A fitted model's guesses for real and hypothetical materials.

We ran ML-r²SCAN on YNbAl3CO6 [P63mc, #186] and found that its optical refractive index is 2.17.

We ran ML-HSE06, on the structure from r2SCAN, of the electrons alone, at long wavelengths on ZrMoO4 [P2/c, #13] and found that its optical refractive index is 2.38.

When Ba3WN4 [Pmn21, #31] is calculated with ML-r²SCAN, the optical refractive index is 2.25.

When Ca3HfSnO7 [P21, #4] is calculated with ML-r2SCAN, of the electrons alone, at long wavelengths, the optical refractive index is 1.93.

When B2SbP [I-42d, #122] is calculated with ML-HSE, the optical refractive index is 3.14.

We ran ML-r2SCAN and r2SCAN+rVV10 on CdBi2As6Se6 [Cm, #8] and found that its optical refractive index is 3.98.

We ran ML-HSE on Tl2TiO5 [P-62m, #189] and found that its optical refractive index is 2.35.

We ran ML-HSE on MnAl2O4 [Fd-3m] and found that its optical refractive index is 1.79.

When NiSnSi2O7 [C2, #5] is calculated with ML-HSE, the optical refractive index is 1.78.

We ran ML-r2SCAN, of the electrons alone, at long wavelengths on PdGaF5 [Immm, #71] and found that its optical refractive index is 1.631.

When ZnGe2O5 [C2/c, #15] is calculated with ML-r2SCANh, of the electrons alone, at long wavelengths, the optical refractive index is 1.92.

We ran ML-HSE on C14H13NO2 [P-1] and found that its optical refractive index is 1.71.

We ran ML-HSE on Sr6W2ON6 [R-3] and found that its optical refractive index is 2.30.

When Ca5OS4 [I4, #79] is calculated with ML-HSE, the optical refractive index is 2.07.

When Na4NiI6F [Cm, #8] is calculated with ML-HSE, the optical refractive index is 2.30.

We ran ML-r2SCAN, of the electrons alone, at long wavelengths on BaNa4CdSn2S8 [P2, #3] and found that its optical refractive index is 2.11.

When Li2Cr2O7 [P-3, #147] is calculated with ML-r²SCAN, the optical refractive index is 1.86.

When TlAlF4 [I4/mcm, #140] is calculated with ML-HSE, the optical refractive index is 1.638.

When Ba3ZnTi2O8 [P-1] is calculated with ML-HSE, the optical refractive index is 1.89.

When CsNa2BO3 [Pmmn, #59] is calculated with ML-HSE, the optical refractive index is 1.617.

We ran ML-r2SCAN, of the electrons alone, at long wavelengths on Mg2In4Se3S5 [Cm] and found that its optical refractive index is 2.42.

We ran ML-HSE on Al4Mn3O3(BO3)3(CO3) [P63] and found that its optical refractive index is 1.76.

We ran ML-HSE on NaSiBO4 [P1] and found that its optical refractive index is 1.567.

When CsTbCdTe3 [C2/c, #15] is calculated with ML-HSE, the optical refractive index is 2.43.

When CdGaPS [R3m, #160] is calculated with ML-r²SCAN, the optical refractive index is 2.73.

When Mg3CdS4 [P-43m, #215] is calculated with ML-r²SCAN, the optical refractive index is 2.02.

When Ca2InAsO6 [I4/m, #87] is calculated with ML-HSE, the optical refractive index is 1.95.

We ran ML-r²SCAN on BaGa2O4 [Imma, #74] and found that its optical refractive index is 1.93.

We ran ML-r2SCAN+U and HSE06 on Ca2AlTaO6 [Fm-3m] and found that its optical refractive index is 1.96.

When BH3 [P21/m] is calculated with ML-r²SCAN, the optical refractive index is 1.602.

We ran ML-HSE on CuAsF5 [C2/c, #15] and found that its optical refractive index is 1.554.

When RbSF3 [C2/m, #12] is calculated with ML-r2SCAN+U and HSE06, the optical refractive index is 1.484.